ML-DFT-r2SCAN gives Al1 Au1 Cu10 Ge1 Pt4 [P-42m, #111] a plasmonic quality factor −ε1/ε2 at 633 nm of 0.57.
ML-DFT-r2SCAN gives ordered TaGe0.5Si1.5 [P4/nmm, #129] a cohesive energy of 5.99 eV atom⁻¹.